Surrogate-model predictions for possibly hypothetical materials (not first-principles results).

Crystal	Symmetry	Method	Result
rhombohedral LaRh12B6	R-3m	ML-r2SCAN	second-order elastic constant C11 352 GPa
orthorhombic MgZr2Ga5	Pbam	ML-r2SCAN	ε2 at 633 nm 22.3